Surrogate-model predictions

{"compound": "4H-SiC", "space_group": "P63mc", "system": "Cl on C's site next to Ti on Si's site", "method": "surrogate HSE06 hybrid DFT", "binding energy (positive if they attract) (Fermi level at the conduction band's bottom) [eV]": 1.39}